Surrogate-model predictions

[estimated r2SCAN+rVV10] TiH2(112) [I4/mmm]/MgTa2O6(100) [P42/mnm] interface (remark: this method failed a lab check: work of separation): work of separation = 1.6 J/m²
[estimated r2SCAN+rVV10] CdF2(110) [Fm-3m]/PbSe(110) [Fm-3m] interface: work of separation = 0.7 J/m²
[estimated r2SCAN+rVV10] Hf5Al3N(0001) [P63/mcm]/HfTe2(0001) [P-3m1] interface: work of separation = 1.3 J/m²
[estimated r2SCAN+rVV10] GaSb(100) [F-43m]/LiAlSi(100) [F-43m] interface: work of separation = 2.4 J/m²
[estimated r2SCAN+rVV10] Co(100) [Fm-3m]/W(110) [Pm-3n] interface: work of separation = 5.1 J/m²
[estimated r2SCAN+rVV10] CoPt(001) [P4/mmm]/TmAu(110) [Pm-3m] interface: work of separation = 3.8 J/m²
[estimated r2SCAN+rVV10] LiH(100) [Fm-3m]/K2SnCl6(100) [Fm-3m] interface: work of separation = 0.2 J/m²
[estimated r2SCAN+rVV10] Ge(110) [Fd-3m]/TiS3(001) [P21/m] interface: work of separation = 0.5 J/m²
[estimated r2SCAN+rVV10] Rb2PbCl6(110) [Fm-3m]/InAs(110) [F-43m] interface: work of separation = 0.7 J/m²
[estimated r2SCAN+rVV10] CoPt(100) [P4/mmm]/BaO(100) [Fm-3m] interface (remark: this method failed a lab check: work of separation): work of separation = 1.2 J/m²
[estimated r2SCAN+rVV10] Pt2B(10-10) [P63/mmc]/Ti3O(0001) [P-31c] interface: work of separation = 5.6 J/m²
[estimated r2SCAN+rVV10] BaNb4O6(100) [P4/mmm]/LaSe(100) [Fm-3m] interface: work of separation = 2.1 J/m²
[estimated r2SCAN+rVV10] Cu(001) on LaOCl(001) (matlockite structure) (remark: this method failed a lab check: a work of adhesion's change between two substrates): work of separation = 0.5 J/m²
[estimated r2SCAN+rVV10] PdF4(100) [Fdd2]/CoF2(101) [P42/mnm] interface: work of separation = 1.2 J/m²
[estimated r2SCAN+rVV10] CoSi2(110) [Fm-3m]/SrTiO3(100) [Pm-3m] interface (remark: this method failed a lab check: work of separation): work of separation = 1.2 J/m²
[estimated r2SCAN+rVV10] HfIr3(111) [Pm-3m]/Nb4AlC3(0001) [P63/mmc] interface: work of separation = 5.5 J/m²
[estimated r2SCAN+rVV10] ZrSiS(001) [P4/nmm]/YIr2(100) [Fd-3m] interface: work of separation = 1.9 J/m²
[estimated r2SCAN+rVV10] NbGa3(101) [I4/mmm]/TmMg(100) [Pm-3m] interface: work of separation = 3.1 J/m²
[estimated r2SCAN+rVV10] Rh(111) on SiO2(110) (rutile structure) (remark: this method failed a lab check: a work of adhesion's change between two substrates): work of separation = 1 J/m²
[estimated r2SCAN+rVV10] Mg(0001) on ZrSi(111) (FeB structure) (remark: this method has passed no lab check, and failed one on pairs that react): work of separation = 1.8 J/m²
[estimated r2SCAN+rVV10] Pb(111) in contact with Hf-terminated SrHfO3(010) (orthorhombic perovskite type) (remark: this method failed a lab check: a work of adhesion's change between two substrates): work of separation = 0.6 J/m²
[estimated r2SCAN+rVV10] CaGeN2(110) [I-42d]/MgTe(10-10) [P63mc] interface: work of separation = 0.7 J/m²
[estimated r2SCAN+rVV10] TaSe3(001) [P21/m]/HfGeTe4(010) [Cmc21] interface (remark: this method failed a lab check: work of separation): work of separation = 0.2 J/m²
[estimated r2SCAN+rVV10] Zr(0001) in contact with S-terminated Ti2SC(0001) (211 MAX type) (remark: this method has passed no lab check, and failed one on pairs that react): work of separation = 3.5 J/m²